Approximate values from a learned model for materials that may not exist (not calculations):

ML-DFT-r2SCAN predicts that Pt5Si [P4/mmm, #123] has a ħω_p of 6.0 eV.

ML-r2SCAN+rVV10 gives Bi2Ge3S6 [R3m, #160] a ħω_p of 1.3 eV.

ML-DFT-r2SCAN gives Y3Ir2Ag [P4/mmm] a ħω_p of 4.6 eV.

ML-DFT-r2SCAN gives NaAlCr4Po8 [P-1, #2] a ħω_p of 1.2 eV.

ML-DFT-r2SCAN predicts that Mg2RhPt5 [Pbam, #55] has a ħω_p of 5.1 eV.

ML-DFT-r2SCAN gives Sc3Sb3TeP4Se [P-3m1, #164] a ħω_p of 1.7 eV.

ML-DFT-r2SCAN gives NbVCu [P2_1/m, #11] a ħω_p of 3.2 eV.

ML-DFT-r2SCAN gives Pd5Zn2As [Pbam] a ħω_p of 3.5 eV.

ML-r2SCAN+rVV10 predicts that LaAuPt [P6_3/mmc, #194] has a ħω_p of 3.8 eV.

ML-DFT-r2SCAN gives Ag2GaAl2 [R-3m, #166] a ħω_p of 7.4 eV.

ML-DFT-r2SCAN predicts that TaTi12NbPt10 [P2/m, #10] has a ħω_p of 3.2 eV.

ML-DFT-r2SCAN gives TiRhGa5 [P4/mmm, #123] a ħω_p of 5.0 eV.

ML-r2SCAN+rVV10 predicts that LaAlN [C2/m, #12] has a ħω_p of 2.7 eV.

ML-DFT-r2SCAN gives VGe8MoRh8 [C2/m, #12] a ħω_p of 2.5 eV.

ML-DFT-r2SCAN gives Zr3PdCu2Al3 [P-62m, #189] a ħω_p of 2.6 eV.

ML-DFT-r2SCAN predicts that MgCuAu4 [I4/mcm, #140] has a ħω_p of 7.0 eV.